Values estimated by a neural network for real and hypothetical materials (not simulated directly).

compound, symmetry, theory, estimated energy band gap [eV]
Zn₄BeSe₅, "R3m, no. 160", ML-HSE06+D3, 2.7